# Neural-network predictions for possibly hypothetical materials

When triclinic Mn$_2$Ta$_2$MgAsS$_{14}$ (P-1) is calculated with ML-G0W0 with spin-orbit coupling, the estimated band-gap energy is 0.87 eV.

When hexagonal TiB$_2$ (10-12) on a trigonal Hf$_2$N$_2$S (0001) substrate is calculated with ML-r2SCAN+rVV10 (remark: this method failed a lab check), the ideal work of separation (W$_{sep}$) is 2.93 J m-2.

We ran ML-r2SCAN with hybrid band edges on the a-Hf$_{0.6}$Ge$_{0.4}$O$_2$/GaAs heterojunction (remark: a learned potential made the glass; this method failed a lab check) and found that its conduction band discontinuity ΔE$_c$ (positive if higher in Hf$_{0.6}$Ge$_{0.4}$O$_2$) is 1.71 eV.

We ran ML-RPBE on the monoclinic GdLi$_3$I$_6$ (110) surface (C2) and found that its adsorption energy of CO calculated with the RPBE functional is -0.19 eV.